Compound & Symmetry & Case & Method & Remark & Result \\
\hline
Gd$_{2}$ZrO$_{5}$ & Cmcm, No. 63 & - & ML-r2SCAN+U & - & incompressibility 141 GPa \\
elemental nitrogen & Fd$\bar{3}$m, No. 227 & nitrogen vacancy migration, path: the easiest & ML-r2SCAN on a learned potential's paths & - & E$_{mig}$ 0.99 eV \\
CdSe/MgSe0.875Te0.125 on InP(110) & - & - & ML-HSE06 + spin-orbit coupling & this method failed a lab check & ΔE$_{c}$ (second layer relative to the first layer) 1.24 eV \\
antifluorite K$_{2}$S(111)/cubic ZnSe(111)A interface & - & - & ML-r2SCAN+rVV10 & this method failed a lab check & work of separation 0.69 J/m² \\
olivine-type Ca$_{2}$SiSe$_{4}$ & - & - & ML-r2SCAN+rVV10 & - & predicted VBM–CBM gap 2.91 eV \\
SbCl$_{4}$F & I$\bar{4}$, No. 82 & - & ML-DFT (r2SCAN) & - & elastic shear modulus 3.84 GPa \\
Li$_{3}$La(CO$_{3}$)$_{3}$ & Ama2, No. 40 & - & ML-r2SCAN and HSE06 & - & total (electronic + ionic) dielectric constant 7.7 \\
Cs$_{6}$MoP$_{4}$ & P6$_{3}$mc, No. 186 & - & ML-r2SCAN+rVV10 & - & formation energy per atom -0.53 eV atom⁻¹ \\